In0.0625Al0.9375P/Ge on GaAs(001)
functional: ML-HSE06+SOC
remark: this method failed a lab check
band offset CBM(second layer) − CBM(first layer): 0.34 eV

AlAs1−xPx (x = 0.3125)/AlxGa1−xP (x = 0.125) heterojunction on a (001) GaP substrate
functional: ML-HSE06+SOC
remark: this method failed a lab check
band offset CBM(second layer) − CBM(first layer): 0.49 eV

HgxZn1−xS (x = 0.6875)/InxAl1−xP (x = 0.375) heterojunction on a (001) Zn0.25Mg0.75S substrate
functional: ML-HSE06+SOC
remark: this method failed a lab check
band offset CBM(second layer) − CBM(first layer): 1.16 eV

GaAs/Al0.375Ga0.625As0.625P0.375 on GaAs(001)
functional: ML-HSE06+SOC
remark: this method failed a lab check
band offset CBM(second layer) − CBM(first layer): 0.24 eV

AlxGa1−xAs (x = 0.6875)/Ge1−xSnx (x = 0.03125) heterojunction on a (001) Si0.25Ge0.75 substrate
functional: ML-HSE06+SOC
remark: this method failed a lab check
band offset CBM(second layer) − CBM(first layer): -0.14 eV

InP/MgS heterojunction on a (001) In0.25Al0.75As substrate
functional: ML-HSE06+SOC
remark: this method failed a lab check
band offset CBM(second layer) − CBM(first layer): 0.87 eV

CdSe/InxAl1−xAs (x = 0.3125) heterojunction on a (001) GaSb substrate
functional: ML-HSE06+SOC
remark: this method failed a lab check
band offset CBM(second layer) − CBM(first layer): 0.69 eV

ZnxCd1−xSe (x = 0.5)/InxAl1−xP (x = 0.875) heterojunction on a (001) InP substrate
functional: ML-HSE06+SOC
remark: this method failed a lab check
band offset CBM(second layer) − CBM(first layer): 0.21 eV

AlxGa1−xN (x = 0.375)/InxAl1−xN (x = 0.1875) heterojunction on a (10−10) GaN substrate
functional: ML-HSE06+SOC
remark: this method failed a lab check
band offset CBM(second layer) − CBM(first layer): -0.13 eV

GaAs1−xSbx (x = 0.5625)/GaAs1−xPx (x = 0.125) heterojunction on a (001) GaAs substrate
functional: ML-HSE06+SOC
remark: this method failed a lab check
band offset CBM(second layer) − CBM(first layer): -0.13 eV

GaP/Al0.5Ga0.5As0.0625P0.9375 on In0.125Ga0.875P(001)
functional: ML-HSE06+SOC
remark: this method failed a lab check
band offset CBM(second layer) − CBM(first layer): -0.21 eV

In0.6875Al0.3125As0.3125Sb0.6875/AlxGa1−xSb (x = 0.6875) heterojunction on a (001) In0.5625Al0.4375As substrate
functional: ML-HSE06+SOC
remark: this method failed a lab check
band offset CBM(second layer) − CBM(first layer): 0.30 eV